Values estimated by a neural network for possibly hypothetical materials (not first-principles results).

1. CrFeRb4O8 in P-4, tetragonal: ML-r2SCAN hole effective mass mh* 16.5 m_e
2. C6H11Cl2O4P in C2221: ML-r2SCAN+rVV10 hole effective mass mh* 10.5 m_e
3. Cs3YCe2Te6 in P21: ML-r2SCAN+rVV10 hole effective mass mh* 31.9 m_e
4. TiZn2GeN4 in I-4, tetragonal: ML-r2SCAN hole effective mass mh* 1.39 m_e
5. AgNa3Br4 in Pmn21, orthorhombic: ML-r2SCAN+rVV10 hole effective mass mh* 3.3 m_e
6. Fr4SeSF12 in P-1, triclinic: ML-r2SCAN+rVV10 hole effective mass mh* 22.9 m_e
7. Rb3Fr3Te2As2O6 in R3c, rhombohedral: ML-r2SCAN hole effective mass mh* 9.9 m_e
8. RhPbKCl6 in P-31c, trigonal: ML-r2SCAN+rVV10 hole effective mass mh* 9.8 m_e